Estimates, from a fitted model

ML-estimated band gap [eV]:
LiMg<sub>2</sub>BCl<sub>2</sub>O<sub>3</sub>: 7.42
Ca1.8Sr0.2CuO2Cl2: 2.05
Mn<sub>2</sub>(SO<sub>4</sub>)<sub>3</sub>(H<sub>2</sub>O)<sub>9</sub>: 5.15
orthorhombic YbPrTe<sub>3</sub> (ytterbium praseodymium telluride) (Cmcm): 0.82
CoPSe: 0.43
BaTlPS4: 3.04
orthorhombic BaGd<sub>2</sub>Mg<sub>0.3</sub>Zn<sub>0.7</sub>O<sub>5</sub> (Pnma): 4.77
Cu<sub>2</sub>CdGe<sub>0.38</sub>Sn<sub>0.62</sub>Se<sub>4</sub>: 1.01
La<sub>5</sub>As<sub>2</sub>Cl<sub>3</sub>O<sub>9</sub>: 4.29
CeGa<sub>0.03</sub>In<sub>2.97</sub>S<sub>6</sub> (cerium gallium indium sulfide): 1.17
BiCaPO: 0.70
HgGa<sub>2</sub>O<sub>4</sub> (mercury gallium oxide): 2.98
Cs<sub>2</sub>LiTi<sub>3</sub>Cl<sub>12</sub> (cesium lithium titanium chloride): 2.25
Ba<sub>2</sub>NBr: 1.92
Ga1.83Cu0.17Se2.95: 1.90
Tm2O2Mo0.05Se0.95: 3.03
NaAs (sodium arsenide): 1.11
La<sub>5</sub>Co<sub>4</sub>N<sub>4</sub>O<sub>4</sub>F<sub>2</sub>: 1.37
Ca4Yb0.02Dy0.98B3O10: 6.32
GeBi<sub>2</sub>Se<sub>4</sub>: 0.43
K<sub>2</sub>SbS<sub>3</sub>: 2.42
Ca2VNiO6: 1.16
Ba<sub>2</sub>ScAsO<sub>6</sub>: 4.29
KGaSe<sub>3</sub> (potassium gallium selenide): 2.09
orthorhombic HgAs (mercury arsenide) (Pbca): 0.60
CdCu<sub>2</sub>PbS<sub>4</sub> (cadmium copper lead sulfide): 1.15
Al<sub>0.6208</sub>Ge<sub>0.0192</sub>In<sub>0.13</sub>Ga<sub>0.23</sub>N: 4.06
Bi<sub>1.8</sub>Sb<sub>0.2</sub>S<sub>3</sub>: 1.26
RbZn<sub>2</sub>BiI<sub>2</sub>O<sub>3</sub>: 3.46
Ca<sub>2</sub>ZrO<sub>3</sub>F<sub>2</sub>: 5.58
Na<sub>2</sub>Si<sub>2</sub>Cd<sub>3</sub>S<sub>8</sub>: 3.21
KAlSe<sub>2</sub> (potassium aluminum selenide): 3.54